Properties predicted by machine learning for real and hypothetical materials (not calculations).

## Ir₆FeSm₂K₃O₁₈ (space group Amm2)
ML-r2SCAN+U results
remark: 4f moments left out
absolute value of the spin polarization at EF: 2.9 %